Values estimated by a neural network (not calculations).

With ML-r²SCAN+rVV10, we obtain for AlSe3NO10 (P4/ncc) a hole mass of 5.9 m_e.